Properties predicted by machine learning for materials that may not exist (not simulated directly)

Q: What does ML-HSE06 + spin-orbit coupling give for the junction between In0.5625Al0.4375As and In0.5625Ga0.4375As0.5625P0.4375 (substrate: InP(001)) (remark: this method failed a lab check)?
A: The hole barrier from the first layer into the second is -0.10 eV.

Q: What does ML-HSE06 + spin-orbit coupling give for the junction between In0.5625Al0.4375As and In0.9375Al0.0625As0.125P0.875 (substrate: InP(001)) (remark: this method failed a lab check)?
A: The hole barrier from the first layer into the second is 0.18 eV.

Q: What does ML-HSE06 + spin-orbit coupling give for the junction between In0.125Ga0.875Sb and GaSb (substrate: AlSb(001)) (remark: this method failed a lab check)?
A: The hole barrier from the first layer into the second is -0.01 eV.

Q: What does ML-HSE06 + spin-orbit coupling give for In0.1875Ga0.8125N/Mg0.375Cd0.0625Zn0.5625O on ZnO(0001) (remark: this method failed a lab check)?
A: The hole barrier from the first layer into the second is 0.43 eV.

Task: estimate the ML-HSE06 + spin-orbit coupling result for the junction between In0.5625Al0.1875Ga0.25As and GaAs0.875P0.125 (substrate: InP(001)) (remark: this method failed a lab check).
Answer: hole barrier from the first layer into the second -0.25 eV

Q: What does ML-HSE06 + spin-orbit coupling give for the junction between Mg0.0625Zn0.9375O and In0.125Al0.875N (substrate: ZnO(10−10)) (remark: this method failed a lab check)?
A: The hole barrier from the first layer into the second is 0.37 eV.

Task: estimate the ML-HSE06 + spin-orbit coupling result for the junction between Cd0.1875Mg0.8125S0.6875Te0.3125 and Hg0.4375Mg0.5625Se (substrate: Cd0.375Mg0.625Se(001)) (remark: this method failed a lab check).
Answer: hole barrier from the first layer into the second 0.09 eV

Q: What does ML-HSE06 + spin-orbit coupling give for ZnSe0.6875Te0.3125/GaAs0.4375P0.5625 on GaAs(001) (remark: this method failed a lab check)?
A: The hole barrier from the first layer into the second is -0.17 eV.

Q: What does ML-HSE06 + spin-orbit coupling give for the junction between In0.625Ga0.375As and In0.4375Al0.5625As0.75Sb0.25 (substrate: InP(001)) (remark: this method failed a lab check)?
A: The hole barrier from the first layer into the second is -0.03 eV.

Q: What does ML-HSE06 + spin-orbit coupling give for GaP/In0.0625Al0.9375P on InP(001) (remark: this method failed a lab check)?
A: The hole barrier from the first layer into the second is 0.54 eV.

Q: What does ML-HSE06 + spin-orbit coupling give for the junction between In0.5Al0.5As and Cd0.6875Mg0.3125Se (substrate: Hg0.0625Cd0.9375S(001)) (remark: this method failed a lab check)?
A: The hole barrier from the first layer into the second is 0.81 eV.

Q: What does ML-HSE06 + spin-orbit coupling give for the junction between GaSb and Al0.5Ga0.5As0.25Sb0.75 (substrate: AlAs0.375Sb0.625(001)) (remark: this method failed a lab check)?
A: The hole barrier from the first layer into the second is 0.43 eV.